Machine-learning estimates, not calculations

4H-SiC in P63mc, Re on Si's site next to Ti on Si's site by surrogate HSE06 => binding energy for Re_Si(+2) + Ti_Si(0) → Re_Si–Ti_Si(+2) 0.17 eV
diamond-cubic Ge, single F interstitial directly beside N at a site normally held by Ge by ML-predicted HSE06 => binding energy (positive if they attract) (N_Ge(+1) + F_i(-1) → N_Ge–F_i(0)) 1.13 eV
CaF2 in Fm-3m, Se on the F sublattice in the first coordination shell of Zn at a site normally held by Ca by surrogate HSE06 => binding energy (positive if they attract) (Se_F(+3) + Zn_Ca(+1) → Se_F–Zn_Ca(+4)) 0.69 eV
rhombohedral LaAlO3, Mg replacing an Al atom paired with a K atom at an interstitial site by ML-HSE06 => binding energy (positive if they attract) (between neutral defects) 5.36 eV
beta-Ga2O3 in C2/m, N on the O sublattice adjacent to Sn substituting for Ga by surrogate HSE06 => binding energy of the neutral pair 2.48 eV
zinc-blende SiGe in F-43m, Sb at a Ge site next to a Zn_Si substitution, an ordered alloy by ML-HSE06 => charge-conserving binding energy for Sb_Ge(+1) + Zn_Si(-2) → Sb_Ge–Zn_Si(-1) 0.96 eV
tungstenite (WS2) in P63/mmc, O on the S sublattice and the Sc_W substitutional defect on neighbouring sites by ML-HSE06 => energy released by the reaction O_S(0) + Sc_W(-2) → O_S–Sc_W(-2) 0.54 eV
α-quartz SiO2, Li interstitial directly beside Al substituting for Si by ML-estimated HSE06 => complex binding energy with E_F at the valence band's top 0.09 eV
zinc-blende GaAs in F-43m, nearest-neighbor pair of Sr in place of one Ga atom and a Be atom occupying a Ga site by ML-estimated HSE06 => binding energy for Be_Ga(-1) + Sr_Ga(+1) → Be_Ga–Sr_Ga(0) 0.6 eV
bixbyite In2O3, complex of Ca replacing an In atom and Ga in place of one In atom by estimated HSE06 => binding energy (positive if they attract) (Ca_In(0) + Ga_In(0) → Ca_In–Ga_In(0)) 0.36 eV
α-Al2O3, Ge on Al's site next to interstitial Co by estimated HSE06 => pair binding energy (Ge_Al(+1) + Co_i(+3) → Ge_Al–Co_i(+4)) -1.44 eV
cassiterite (SnO2), Ag_Sn-Re_Sn complex by ML-predicted HSE06 => binding energy (attraction positive) for Ag_Sn(-2) + Re_Sn(+3) → Ag_Sn–Re_Sn(+1) 2.96 eV
wurtzite ZnO in P63mc, Si-on-Zn substitution next to Ge substituting for Zn by estimated HSE06 => reaction energy gain for Ge_Zn(+2) + Si_Zn(+2) → Ge_Zn–Si_Zn(+4) -1.81 eV
monoclinic HfO2, interstitial Cr atom in the first coordination shell of Ta at a site normally held by Hf by estimated HSE06 => association energy for Ta_Hf(+1) + Cr_i(+2) → Ta_Hf–Cr_i(+3) -0.29 eV
In0.5Ga0.5As, with In and Ga in alternate (001) planes (the real alloy is mostly random), single Y atom replacing In as a nearest neighbour of Y occupying one In site by ML-predicted HSE06 => binding energy (positive if they attract) (between neutral defects) -0.06 eV
sinoite (Si2N2O), single Zn atom replacing Si immediately neighbouring one Cu atom in place of a host Si atom by surrogate HSE06 => fixed-charge binding energy for Cu_Si(-1) + Zn_Si(-1) → Cu_Si–Zn_Si(-2) 0.09 eV
bixbyite Y2O3, nearest-neighbor pair of interstitial O and a Sb_Y substitution by surrogate HSE06 => binding energy (positive if they attract) (Sb_Y(+2) + O_i(0) → Sb_Y–O_i(+2)) 0.12 eV
wurtzite AlN, In_Al-Ti_Al pair by ML-predicted HSE06 => stabilization energy of the pair in In_Al(0) + Ti_Al(-1) → In_Al–Ti_Al(-1) 0.08 eV
Hf0.5Zr0.5O2 in hafnia's polar orthorhombic form, with Hf and Zr in alternate (001) planes, complex of substitutional As on the Hf sublattice and a Sr_Hf substitution by ML-predicted HSE06 => neutral binding energy 3.18 eV
InGaZnO4 in P2/m, rhenium atom occupying a zinc site beside lithium replacing a zinc atom, an ordered alloy by estimated HSE06 => E_B (neutral) 2.88 eV
Cu2O in Pn-3m, one Sr atom in place of a host Cu atom immediately neighbouring one P atom in place of a host O atom by ML-estimated HSE06 => pair binding energy at total charge +2 0.22 eV
bixbyite Sc2O3, O occupying one Sc site adjacent to the P_O substitutional defect by estimated HSE06 => binding energy at E_F = the conduction band's bottom 0.46 eV
wurtzite GaN, P_Ga-Si_Ga pair by estimated HSE06 => binding energy of the pair in charge state +1 0.33 eV
hafnon, HfSiO4, N_O-Ni_i complex by estimated HSE06 => pair binding energy (N_O(+1) + Ni_i(+2) → N_O–Ni_i(+3)) 0.58 eV